Machine-learning estimates

ML-r2SCAN+rVV10 with HSE06 band edges predicts that a CsO(010) (Immm)/Li2CeP2(0001) (P-3m1) heterostructure, lattice match 2 has a VBO (film − the substrate) of -0.27 eV.
ML-r2SCAN+rVV10 with HSE06 band edges predicts that Fm-3m Cs2PtCl6(110) on R-3m Bi2Se3(0001) has a VBO (film − the substrate) of -2.02 eV.
ML-r2SCAN+rVV10 with HSE06 band edges predicts that a MoO3(100) (Pnma)/BaCeO3(010) (Pnma) heterostructure, lattice match 2 has a VBO (film − the substrate) of -2.17 eV.
ML-r2SCAN+rVV10 with HSE06 band edges predicts that P6322 BaAl2O4(0001) on R3c BiFeO3(11-20) has a VBO (film − the substrate) of -1.07 eV.